Output of a DFT surrogate for known or invented materials

NbSc2Pt3 (P4/mmm) by ML-r²SCAN -> resistivity times mean free path along worst axis 11.9 ×10⁻¹⁶ Ω m²
Ti12RuGa3 (Cm) by ML-r²SCAN -> resistivity times mean free path along worst axis 43.6 ×10⁻¹⁶ Ω m²
Ba3In2Si4 (C2/m) by ML-r²SCAN -> resistivity times mean free path along worst axis 128 ×10⁻¹⁶ Ω m²
BaYCo5As4 (Pma2) by ML-r²SCAN -> resistivity times mean free path along worst axis 99 ×10⁻¹⁶ Ω m²